Formula	Space group	Functional	Optical reflectivity R at 650 nm [%]
intermetallic HfIrZn	Cmcm	ML-DFT (r2SCAN)	47.7
intermetallic Hf6MnAl5	Immm	ML-DFT (r2SCAN)	55.8
intermetallic Sc6Ni2Au	Immm	ML-DFT (r2SCAN)	56.2
Y10Mg5Cu3Ge10Pt4	P1	ML-DFT (r2SCAN)	48.2
ZrCaS (zirconium calcium sulfide)	P-6m2	ML-DFT (r2SCAN)	43.1
intermetallic Mg6V3Cu2Ir11	P31m	ML-DFT (r2SCAN)	59.4
La3PrGe2 (lanthanum praseodymium germanide)	C2	ML-DFT (r2SCAN)	52.2
intermetallic BaMgAuCu2	I-4m2	ML-DFT (r2SCAN)	68.5
CaSb3PdGa	P-6m2	ML-DFT (r2SCAN)	57.9
Y3NiTi3Ge2 (yttrium nickel titanium germanide)	Cmc21	ML-DFT (r2SCAN)	49.1
intermetallic La3Ir	Pm-3n	ML-DFT (r2SCAN)	61.7
Ca2CoMgN (calcium cobalt magnesium nitride)	P4/mmm	ML-DFT (r2SCAN)	46.7
intermetallic SrMg2Al2Au2	P4/mmm	ML-DFT (r2SCAN)	65.6
SrIn2GeSi	P3m1	ML-DFT (r2SCAN)	49.2
Y4ScAsO2	P2/m	ML-DFT (r2SCAN)	42.1
Ti4IrGe (titanium iridium germanide)	C2/m	ML-DFT (r2SCAN)	56.8
Ta11PdSi24	P-1	ML-DFT (r2SCAN)	50.6
BaPd4Si4 (barium palladium silicide)	I4/m	ML-DFT (r2SCAN)	48.3
Ni8RhBi2	P4/mbm	ML-DFT (r2SCAN)	66.3
Sr8Ca4Cu15Ni4Pt2	Pmmn	ML-DFT (r2SCAN)	55.7
intermetallic CaNi4MnSn2	Cmmm	ML-DFT (r2SCAN)	56.0
AuTc2Br (gold technetium bromide)	Fm-3m	ML-r2SCAN+rVV10	50.5
ScCoPtAs2 (scandium cobalt platinum arsenide)	I-4m2	ML-DFT (r2SCAN)	52.3
ReV2F3	P4/mmm	ML-DFT (r2SCAN)	43.4
Nd3Pt7Ge4 (neodymium platinum germanide)	C2/m	ML-DFT (r2SCAN)	50.3
FeP2Ba2	C2/m	ML-r2SCAN+rVV10	33.5
Bi2SbS3	P-3m1	ML-r2SCAN+rVV10	39.8
intermetallic TaNi14Zn	P4/mmm	ML-DFT (r2SCAN)	66.3
intermetallic ScPdZn	P-62m	ML-DFT (r2SCAN)	59.7
intermetallic NbMo8	I4/mmm	ML-DFT (r2SCAN)	61.1
intermetallic Y3Al11	Immm	ML-DFT (r2SCAN)	65.7
Sr2MgFe3PtAu	Amm2	ML-DFT (r2SCAN)	54.0